## CaGa2F12 in P-4m2
ML-GW (G₀W₀@r²SCAN) results
predicted bandgap energy: 7.09 eV

## trigonal Sb2Te(0001) on a cubic Li3Sb(110) substrate, coincidence cell 2
ML-r²SCAN+rVV10 results
remark: this method failed a lab check
work per unit area to separate the interface into two free surfaces: 0.48 J m-2